Estimates, from a fitted model

For each compound: ML-estimated highest phonon frequency [cm⁻¹]; ML-estimated Debye temperature [kelvin]; ML-estimated bulk modulus [GPa]; ML-estimated melting temperature T_m [kelvin]
potassium lithium vanadium oxide K0.69Li0.31VO3: 1013 319 30.2 850
KPtC2 (space group P4/mmm): 2113 238 43.7 1200
CuI2: 184 134 17.6 650
BaNb2Fe3O9: 787 425 133 1600
Br7KLi3Rb3: 228 166 16.4 790
Te4Tm: 172 165 37.9 1200
AlMoO7P: 1252 422 35.1 1100
FeNaSb2Sc: 271 213 40.5 1200